NbRh3/Ge(110)
functional: ML-DFT-r2SCAN
areal energy density of the interface: 0.30 J/m²